| Crystal | Space group | Case | Theory | Remark | (+/0) level relative to the valence band maximum [eV] |
|---|---|---|---|---|---|
| orthorhombic AgAlO₂ (silver aluminate) | Pna2₁ | Ti at the Al position (Ti_Al) | ML-DD-RSH-CAM | further charges may be stable | 3.47 |
| LaYIn6N8 | P21/m | N vacancy | ML-r2SCAN with HSE06 band edges | further charges may be stable | 1.28 |
| monoclinic Zn₃(PO₄)₂ (zinc phosphate) | P2₁/c | P self-interstitial (Pᵢ) | ML-r2SCAN with HSE06 band edges | further charges may be stable | 4.52 |
| rhombohedral CuInO₂ (copper indium oxide) | R3̄m | Cl at the O position (Cl_O) | ML-HSE06 | further charges may be stable | 1.58 |
| triclinic AlO₆Sc₃ | P1̄ | Sc self-interstitial (Scᵢ) | ML-r2SCAN with HSE06 band edges | further charges may be stable | 5.45 |
| rhombohedral Cd₃Ho₁₂Pd₆S₁₀Sb₄ | R3 | Ti at the Ho position (Ti_Ho) | ML-HSE06 | further charges may be stable; 4f levels left out | 0.25 |
| monoclinic HfS₃ (hafnium trisulfide) | P2₁/m | Ba at the S position (Ba_S) | ML-HSE06 | further charges may be stable | 1.55 |
| monoclinic SrGa₂O₄ (strontium gallate) | P2₁/c | Cl at the O position (Cl_O) | ML-HSE06 | further charges may be stable | 4.31 |
| monoclinic YTaO₄ (yttrium tantalate) | P2/c | Hf at the Ta position (Hf_Ta) | ML-r2SCAN with HSE06 band edges | further charges may be stable | 0.62 |
| cubic BKMgO₃ | P2₁3 | K self-interstitial (Kᵢ) | ML-r2SCAN with HSE06 band edges | further charges may be stable | 5.72 |
| tetragonal CdGeAs₂ (cadmium germanium arsenide) | I4̄2d | As on the Ge site (As_Ge) | ML-HSE06 | further charges may be stable | 0.52 |
| TiVCo2SnBi | P-4m2 | Sn vacancy | ML-DD-RSH-CAM | further charges may be stable | 0.54 |
| zinc blende magnesium telluride | - | F at the Te position (F_Te) | ML-r2SCAN+rVV10 with HSE06 band edges | further charges may be stable | 2.34 |
| cubic Co₁₅Ir₅S₂₄Se₁₆Zn₁₀ | P4̄3m | Cl at the S position (Cl_S) | ML-HSE06 | further charges may be stable | 1.17 |
| Al₂Ca₃Ge₃O₁₂ garnet | - | Pr at the Ca position (Pr_Ca) | ML-HSE06 | further charges may be stable; 4f levels left out | 5.31 |
| Cs2HfW3O12 | R-3m | Hf on Cs's site | ML-r2SCAN with HSE06 band edges | further charges may be stable | 3.58 |
| triclinic Cu₅FO₄ | P1 | Zn at the Cu position (Zn_Cu) | ML-DD-RSH-CAM | further charges may be stable | 1.77 |
| monoclinic CoPO₄·H₂O | C2/c | F at the O position (F_O) | ML-r2SCAN with HSE06 band edges | further charges may be stable | 2.22 |
| tetragonal YVO₄ (yttrium orthovanadate) | I4₁/a | N at the O position (N_O) | ML-HSE06 | further charges may be stable | 1.92 |
| tetragonal CuKTe₂Zn | I4̄m2 | Te on the Zn site (Te_Zn) | ML-r2SCAN+rVV10 with HSE06 band edges | further charges may be stable | 0.21 |
| orthorhombic O₁₂Te₃Y₂ | Pbcn | Te on the Y site (Te_Y) | ML-HSE06 | further charges may be stable | 3.13 |
| monoclinic Cu₃Ga₃Se₂Te₄ | C2 | Si at the Ga position (Si_Ga) | ML-r2SCAN+rVV10 with HSE06 band edges | further charges may be stable | 1.22 |
| TlPt2Se3 | P-3m1 | I on Se's site | ML-r2SCAN with HSE06 band edges | further charges may be stable | 0.72 |
| orthorhombic Ba₃GaSb₃ | Cmce | Ba on the Sb site (Ba_Sb) | ML-HSE06 | further charges may be stable | 0.60 |